Estimates from a network trained on simulations for known or invented materials (not calculations)

We ran ML-r2SCAN on a dilute In impurity in body-centered cubic W and found that its impurity solution energy relative to its pure element is 1.98 eV.

When a dilute Si impurity in Fe (space group P6/mmm) is calculated with ML-r2SCAN, the impurity solution energy relative to its pure element is -0.93 eV.

We ran ML-r2SCAN on a dilute Mg impurity in Ga (space group P63/mmc) and found that its impurity solution energy relative to its pure element is 0.03 eV.

When a dilute Al impurity in Hf (space group P63/mmc) is calculated with ML-r2SCAN, the impurity solution energy relative to its pure element is -0.63 eV.

When a dilute Ba solute in Ag (space group P63/mmc) is calculated with ML-r²SCAN+rVV10, the impurity solution energy relative to its pure element is 0.81 eV.

We ran ML-r2SCAN on a dilute Ir impurity in Sn (space group Fd-3m) and found that its impurity solution energy relative to its pure element is 1.18 eV.

When a dilute Sc solute in Rh (space group Fm-3m) is calculated with ML-r2SCAN, the impurity solution energy relative to its pure element is -2.36 eV.

When a dilute Sb impurity in Pt (space group Fm-3m) is calculated with ML-r2SCAN, the impurity solution energy relative to its pure element is -0.57 eV.

We ran ML-r2SCAN on a dilute Ga impurity in face-centered cubic Pd and found that its impurity solution energy relative to its pure element is -2.02 eV.

When a dilute O impurity in bcc Cr is calculated with ML-r2SCAN, the impurity solution energy relative to its pure element is -0.48 eV.